Estimates, from a fitted model

compound | ML-estimated Young modulus [gigapascals]
bismuth oxide Bi₂O₅ | 130
Ti0.6Zr0.4B2 (P6/mmm) | 552
titanium tantalum nitride TiTa₅N₆ | 470
intermetallic Ti₀.₉₈In₀.₀₂ | 120
P₀.₀₅Si₀.₉₅C₁.₀₁₇B₀.₀₁₅ | 400
intermetallic Ta₀.₆Fe₀.₄ | 260
CsHfSb | 36
Zr2I9 | 17
lanthanum cerium cobalt arsenide La₀.₁₈Ce₀.₈₂Co₂As₂ | 160
Ta3Si (Pm-3n) | 270
cubic Mg₈SiSn₃ (Fm-3m) | 80
Er₀.₆₆₇Yb₀.₆₆₇Lu₀.₀₈B₀.₅₈₇Si₂O₇ | 190
Ni8Rh | 230
Fe₃.₆₇Ge₀.₃₃N₀.₉₅ | 180
intermetallic V₇.₂Cr₀.₈W | 130
manganese diphosphide | 310